RhMnLa2O6 (No. 14) / ML-r²SCAN / estimated least direct gap slope with log volume -0.06 eV
SiP2O5 (No. 4) / ML-HSE / estimated band gap with spin-orbit coupling 4.59 eV
LuRbO2 (No. 166) / ML-r²SCAN / hole mass (along c) 5.2 m_e
Al2BaCl8 (No. 15) / ML-r²SCAN+rVV10 / estimated least direct gap slope with log volume -0.70 eV
Cd3As2O6 (No. 12) / ML-r²SCAN / isochoric specific heat at 298 K 0.384 J/(g K)
TiN(001) on C-ended Ti3AlC(001) (antiperovskite structure) / ML-r²SCAN+rVV10 / spacing 2.06 Å
Au2Ga2ZnMn2Sc8 (No. 123) / ML-r²SCAN / elastic constant (C11) 129 GPa
Au5Ba2La5 (No. 12) / ML-r²SCAN / reflectance (633 nm) 64.3 %
Au4Ni6Fe4V3 (No. 47) / ML-r²SCAN / Young's modulus 166 GPa
Ga3SnPt4Sr2 (No. 115) / ML-r²SCAN / highest plasma frequency 5.17 eV
Pd3MnSn2P4 (No. 115) / ML-r²SCAN / density 6.89 g/cm³
Ta3ZrC4 (No. 139) / ML-r²SCAN / mean sound speed 4.71 km/s